Rough figures, taken from calculations and perturbed at random.

The short answer is that the approximate r²SCAN+rVV10 with HSE06 band edges ΔEv (Pb2O3 relative to Mg2PN3) for the P21/c Pb2O3 (10-2)/Cmc21 Mg2PN3 (100) interface is -0.98 eV.
In the approximate r²SCAN+rVV10 with HSE06 band edges description of the F-43m BAs (110)/F-43m SiGe (110) interface, the ΔEv (BAs relative to SiGe) is about 0.48 eV.
Turning to the I4/mmm Sr2TiO4 (001)/I-4 ZnGa2Se4 (100) interface, the approximate r²SCAN+rVV10 with HSE06 band edges ΔEv (Sr2TiO4 relative to ZnGa2Se4) amounts to 0.81 eV.
Note on P42/nmc Zn3P2(101) on P-3m1 La2O3(0001): ΔEv (Zn3P2 relative to La2O3) with approximate r²SCAN+rVV10 with HSE06 band edges is 3.42 eV.
Modelling Pbam PbZrO3(001) on Pm-3m KMgH3(110) with approximate r²SCAN+rVV10 with HSE06 band edges, one finds that the ΔEv (PbZrO3 relative to KMgH3) is about -0.14 eV.
The predicted ΔEv (Sc2O3 relative to GaF3) for the Ia-3 Sc2O3 (110)/R-3c GaF3 (10-14) interface, using approximate r²SCAN+rVV10 with HSE06 band edges, is 2.5 eV.
For the P-3m1 SnSe2 (0001)/R-3m RbYS2 (11-20) interface, the ΔEv (SnSe2 relative to RbYS2) expected from approximate r²SCAN+rVV10 with HSE06 band edges is about 0.03 eV.
